Estimated by a model fitted to DFT

We ran ML-HSE06 on the Co<sub>i</sub>–N<sub>O</sub> pair in alpha-alumina and found that its pair binding energy (energy released on pairing) for neutral pair from neutral constituents is 4.78 eV.
When Re on Al's site next to Si on La's site in rhombohedral LaAlO3 (space group R-3c) is calculated with surrogate HSE06 (remark: shallow levels aren't counted), the (0/-) CTL above the VBM is 4.49 eV.
When the Ti<sub>i</sub>–Mo<sub>Ti</sub> pair in anatase titanium dioxide (space group I4<sub>1</sub>/amd, #141) is calculated with estimated HSE06 (remark: shallow levels aren't counted), the (6+/5+) CTL above the VBM is 2.51 eV.
We ran estimated HSE06 on Sc on O's site next to Sn on Sc's site in cubic Sc2O3 (space group Ia-3) and found that its pair binding energy (energy released on pairing) for Sc<sub>O</sub><sup>×</sup> + Sn<sub>Sc</sub>′ -> (Sc<sub>O</sub>–Sn<sub>Sc</sub>)′ is 1.89 eV.